Estimates for ideal, clean interfaces

At the surrogate r2SCAN+rVV10 level, Sr$_2$Sn(100)/rhombohedral Ga$_2$O$_3$(01$\bar{1}$2) shows a work of separation per unit area of 1.31 J m⁻².